Machine-learning estimates for known or invented materials (not calculations).

Compound, Symmetry, Functional, Result
trigonal AcCuTcO6, P312, ML-r2SCAN+U, hole effective mass 5.5 m_0
monoclinic Cs3Rb4LuCu2P4, P2_1, ML-r2SCAN+rVV10, hole effective mass 2.61 m_0
Ag3AsS4, Pmn21, ML-r2SCAN, hole effective mass 1.16 m_0
monoclinic Cu2NiTiO4, C2/m, ML-r2SCAN+U, hole effective mass 2.95 m_0
monoclinic TlLaO3, P2_1/m, ML-r2SCAN, hole effective mass 2.83 m_0
monoclinic HfZrCl8, C2, "ML-HSE06 with spin-orbit coupling where it matters, averaged at 300 K, over all directions", avg. mh* at the HSE06 level 3.6 m_0
tetragonal Zr2OsPtSb2, I-42d, ML-r2SCAN, hole effective mass 0.93 m_0
CuCrSn4O12, C2, ML-r2SCAN+U, hole effective mass 4.4 m_0
orthorhombic Na2NpH3Cl10, Pmma, ML-r2SCAN+rVV10, hole effective mass 12.9 m_0
orthorhombic K3AuSi4, Pmmn, ML-r2SCAN, hole effective mass 0.54 m_0
orthorhombic Cs3H2(AlH4), Cmc2_1, ML-r2SCAN, hole effective mass 2.07 m_0
cubic SrYbH2Cl2, P2_13, ML-r2SCAN+rVV10, hole effective mass 48 m_0
Rb2ZnTiS4, Pca21, "an ML model of a calculation of effective masses (r2SCAN on HSE06's structure, without spin-orbit coupling)", mean hole effective mass mh* 2.27 m_0
Sr15Pr2In3As15, P63mc, ML-r2SCAN, hole effective mass 0.69 m_0
HgGa2Te2, R-3m, ML-r2SCAN+rVV10, hole effective mass 0.317 m_0
monoclinic AgTaSb2S6, C2, ML-r2SCAN+rVV10, hole effective mass 0.74 m_0